# ML estimates for possibly hypothetical materials (not calculations)

With ML-r²SCAN+rVV10, we obtain for the (100) surface of Sc3SbSe6 (space group P21/m) a surface formation energy of 0.41 J/m^2.
With ML-r2SCAN, we obtain for a (0001)-oriented GaGeTe3 surface (space group #160) a surface formation energy of 0.05 J/m^2.